The ML-estimated E_g of BaIr₄Se₇.₈S₀.₂ lies near 0.74 eV.
The ML-estimated E_g of Lu(CuS)3 lies near 1.6 eV.